Estimates for ideal, clean interfaces

| Crystal | Theory | Remark | Work of separation [J/m²] |
|---|---|---|---|
| interface between In (101) and YVO4 (110) (zircon type) | ML-estimated r2SCAN+rVV10 | this method failed a lab check: a work of adhesion's change between two substrates | 0.45 |
| Pm-3m NdZn(110) on P-31m SrSb2O6(10-11) | ML-estimated r2SCAN+rVV10 | this method failed a lab check: work of separation | 2.83 |
| body-centered cubic W (111) on top of tetragonal GeO2 (101) | ML-estimated r2SCAN+rVV10 | this method failed a lab check: work of separation | 3.34 |
| interface between Hf (0001) and YF3 (001) (β-YF3 type) | ML-estimated r2SCAN+rVV10 | this method failed a lab check: a work of adhesion's change between two substrates | 1.35 |
| Chevrel-phase Mo3Te4 (10-11) on top of tetragonal K2PtCl4 (001) | ML-estimated r2SCAN+rVV10 | this method failed a lab check: work of separation | 0.38 |
| hexagonal Tc (10-10) on top of hexagonal Zr5Al3C (10-10) | ML-estimated r2SCAN+rVV10 | - | 4.29 |
| rhombohedral RbHoSe2 (0001) on top of rhombohedral InSe (0001) | ML-estimated r2SCAN+rVV10 | - | 0.26 |
| interface between Sr (001) and AlN (11−20) (wurtzite type) | ML-estimated r2SCAN+rVV10 | this method failed its lab check | 1.24 |